ML-r2SCAN+rVV10 with HSE06 band edges gives a Se antisite on the In site (Se_In) in In2GeSe (I-42d) (under the most favorable growth conditions for the defect) (remark: further charges may be stable) an energy of defect formation with the Fermi level at the gap centre of 2.58 eV.
an ML model of the study of a defect (r2SCAN+rVV10, against HSE06's band edges) gives a Br atom occupying a Te lattice site (Br_Te) in LiNaTe (Pnma) (remark: further charges may be stable) a defect formation energy E_f (E_F at midgap, most favorable chemical potentials) of -0.05 eV.